ML estimates for known or invented materials (not calculations).

According to ML-r²SCAN+rVV10, Ba$_{3}$MnU$_{2}$S$_{9}$ (P$\bar{3}$m1) has a hole mass of 5 m_e.

According to ML-r²SCAN, GdLu$_{2}$SbO$_{7}$ (Cmcm) has a hole mass of 1.6 m_e.